Estimated by a model fitted to DFT

ML-estimated r2SCAN+rVV10 predicts that a ScPdSb(100)/LiF(100) junction has a work of separation of 0.4 J/m².
ML-estimated r2SCAN+rVV10 gives a BiOBr(001)/BaTe2(112) junction a work of separation of 0.3 J/m².
ML-estimated r2SCAN+rVV10 predicts that P63mc BeO(11-20) on Pnma Ca2Si(100) has a work of separation of 0.6 J/m².
ML-estimated r2SCAN+rVV10 predicts that a B13C2(01-12)/BaSrTi2O6(100) [perovskite (110)] junction (remark: this method failed a lab check: work of separation) has a work of separation of 2.6 J/m².
ML-estimated r2SCAN+rVV10 gives a TiAlN2(001) [rock salt (100)]/Hf2Te(001) junction a work of separation of 1.4 J/m².
ML-estimated r2SCAN+rVV10 predicts that a HoTe(100)/ErSb(100) junction has a work of separation of 1.4 J/m².
ML-estimated r2SCAN+rVV10 predicts that a BaAg2(112)/NaMgAs(101) junction (remark: this method failed a lab check: work of separation) has a work of separation of 1 J/m².
ML-estimated r2SCAN+rVV10 gives Pm-3m MgAu(110) on Pnma YScO3(100) (remark: this method failed a lab check: work of separation) a work of separation of 1.3 J/m².
ML-estimated r2SCAN+rVV10 gives a SmSI(0001)/Na2Se(111) junction a work of separation of 0.3 J/m².
ML-estimated r2SCAN+rVV10 gives Cmcm AgCuS(010) on Fm-3m Na2Se(110) a work of separation of 0.7 J/m².
ML-estimated r2SCAN+rVV10 predicts that an InVO4(010)/ZnO(0001)A junction has a work of separation of 1.8 J/m².
ML-estimated r2SCAN+rVV10 gives an AlTi4N3(0001)/BaNbO3(111) junction a work of separation of 2.9 J/m².
ML-estimated r2SCAN+rVV10 gives a Ba2ZnN2(001)/hexagonal CdS(10-10) junction a work of separation of 1 J/m².
ML-estimated r2SCAN+rVV10 predicts that a Mo3Si(111)/Al(100) junction has a work of separation of 3.6 J/m².
ML-estimated r2SCAN+rVV10 predicts that Im-3m Nb(100) on Fm-3m NbN(100) has a work of separation of 2.8 J/m².
ML-estimated r2SCAN+rVV10 predicts that an Y2C(10-14)/TiO2(100) (P42/mnm) junction (remark: this method failed a lab check: work of separation) has a work of separation of 1.9 J/m².
ML-estimated r2SCAN+rVV10 predicts that a RbLuS2(0001)/BaSe(100) junction has a work of separation of 0.2 J/m².
ML-estimated r2SCAN+rVV10 predicts that I4/mmm PbF4(001) on R-3m Cs2O(0001) has a work of separation of 1.4 J/m².
ML-estimated r2SCAN+rVV10 predicts that a SnF3(100)/MgBe2N2(0001) junction has a work of separation of 0.6 J/m².
ML-estimated r2SCAN+rVV10 predicts that a tetragonal MoO2(001)/NiB(110) junction has a work of separation of 1.9 J/m².
ML-estimated r2SCAN+rVV10 predicts that P63/mmc MoTe2(0001) on Cmce LaOS(110) has a work of separation of 0.4 J/m².
ML-estimated r2SCAN+rVV10 gives a V(100)/Hf2S(10-12) junction a work of separation of 3.5 J/m².
ML-estimated r2SCAN+rVV10 gives Ta(110) on Al2SiO5(101) (andalusite structure) (remark: this method failed a lab check: a work of adhesion's change between two substrates) a work of separation of 1.6 J/m².
ML-estimated r2SCAN+rVV10 predicts that the Ta(110)–Si-terminated V3Si(111) interface (remark: this method has passed no lab check, and failed one on pairs that react) has a work of separation of 4.7 J/m².